# Neural-network predictions for materials that may not exist

When 1L-PtSe₂ on an Au(100) electrode is calculated with ML-r2SCAN+rVV10 with HSE06 band edges (remark: this method failed a lab check), the Schottky barrier Φ_n is 0.86 eV.
When monolayer SnO on MoSi2(110) is calculated with ML-r2SCAN+rVV10 with HSE06 band edges (remark: this method failed a lab check), the Schottky barrier Φ_n is 1.62 eV.
We ran ML-r2SCAN+rVV10 with HSE06 band edges on 1L-ZrSe₂ on a Zn(0001) electrode (remark: this method failed a lab check) and found that its Schottky barrier Φ_n is 0.25 eV.
We ran ML-r2SCAN+rVV10 with HSE06 band edges on 1L-GaSe on a Zr(0001) electrode (remark: this method failed a lab check) and found that its Schottky barrier Φ_n is 1.60 eV.
When 1L-ZrS₂ on a Sn(100) electrode is calculated with ML-r2SCAN+rVV10 with HSE06 band edges (remark: this method failed a lab check), the Schottky barrier Φ_n is 0.32 eV.
When 1L-MoTe₂ on an Ag(110) electrode is calculated with ML-r2SCAN+rVV10 with HSE06 band edges (remark: this method failed a lab check), the Schottky barrier Φ_n is 0.40 eV.
When monolayer MoTe2 on Cu3Au(111) is calculated with ML-r2SCAN+rVV10 with HSE06 band edges (remark: this method failed a lab check), the Schottky barrier Φ_n is 0.54 eV.
When 1L-Sb₂Te₃ on a Sc(0001) electrode is calculated with ML-r2SCAN+rVV10 with HSE06 band edges (remark: this method failed a lab check), the Schottky barrier Φ_n is -0.18 eV.
We ran ML-r2SCAN+rVV10 with HSE06 band edges on monolayer SnS2 on ZrC(100) (remark: this method failed a lab check) and found that its Schottky barrier Φ_n is 0.14 eV.
We ran ML-r2SCAN+rVV10 with HSE06 band edges on monolayer antimonene on VTe2 (remark: this method failed a lab check) and found that its Schottky barrier Φ_n is 1.23 eV.
When 1L-InSe on a Zn(101̄0) electrode is calculated with ML-r2SCAN+rVV10 with HSE06 band edges (remark: this method failed a lab check), the Schottky barrier Φ_n is 0.24 eV.
When monolayer BiOBr on NbS2 is calculated with ML-r2SCAN+rVV10 with HSE06 band edges (remark: this method failed a lab check), the Schottky barrier Φ_n is 1.37 eV.
When 1L-GeSe on a W(111) electrode is calculated with ML-r2SCAN+rVV10 with HSE06 band edges (remark: this method failed a lab check), the Schottky barrier Φ_n is 1.10 eV.
We ran ML-r2SCAN+rVV10 with HSE06 band edges on monolayer α-In2Se3 (tetrahedral In down) on Fe(110) (remark: this method failed a lab check) and found that its Schottky barrier Φ_n is 0.36 eV.
We ran ML-r2SCAN+rVV10 with HSE06 band edges on monolayer SnS on Zn(0001) (remark: this method failed a lab check) and found that its Schottky barrier Φ_n is 0.89 eV.
When 1L-WSSe (S side down) on a graphite electrode is calculated with ML-r2SCAN+rVV10 with HSE06 band edges (remark: this method failed a lab check), the Schottky barrier Φ_n is 0.49 eV.